Machine-learning estimates, not calculations

| formula | case | method | binding energy (positive if they attract) (Te_C(0) + vanadium_i(0) → Te_C–vanadium_i(0)) [eV] |
|---|---|---|---|
| 4H-SiC | complex of an interstitial vanadium atom and Te replacing C | estimated hybrid DFT (HSE06) | 1.04 |